Surrogate-model predictions

Compound & Method & Remark & Work of separation [J/m²] \\
\hline
fcc Pt(111) on top of hexagonal Pt$_2$Ge(11$\bar{2}$1) & surrogate r2SCAN+rVV10 & - & 3.5 \\
monoclinic TaSb$_2$(20$\bar{1}$) on top of orthorhombic Co$_2$Si(100) & surrogate r2SCAN+rVV10 & - & 3.3 \\
monoclinic YNbO$_4$(22$\bar{1}$) on top of trigonal SrMg$_2$As$_2$(0001) & surrogate r2SCAN+rVV10 & - & 0.97 \\
cubic La(100) on top of HfO$_2$(010) (Pbca) & surrogate r2SCAN+rVV10 & this method failed a lab check: work of separation & 2.56 \\